Output of a DFT surrogate for known or invented materials.

| Crystal | Method | Electron barrier height [eV] |
|---|---|---|
| Sb(0001)/KBr(110) (rock salt type) | ML-r2SCAN+rVV10 with HSE06 band edges | 3.03 |